# Surrogate-model predictions for materials that may not exist (not calculations)

ML-DFT-r2SCAN gives Mg3BaRh (space group C2/m) a permittivity at 633 nm (ε2) of 12.

ML-DFT-r2SCAN gives Sr28Ca21Cu3Ag15 (space group C2/m) a permittivity at 633 nm (ε2) of 6.

ML-DFT-r2SCAN predicts that ScIn5 (space group No. 123) has a permittivity at 633 nm (ε2) of 27.

ML-DFT-r2SCAN gives Ni3S (space group Immm) a permittivity at 633 nm (ε2) of 20.

ML-DFT-r2SCAN predicts that CrRuB (space group No. 2) has a permittivity at 633 nm (ε2) of 32.

ML-DFT-r2SCAN gives PbGaF6 (space group R-3m) a permittivity at 633 nm (ε2) of 0.

ML-DFT-r2SCAN gives AgZn7Ge12 (space group No. 148) a permittivity at 633 nm (ε2) of 27.

ML-DFT-r2SCAN gives YLuTa2Ge2 (space group No. 99) a permittivity at 633 nm (ε2) of 19.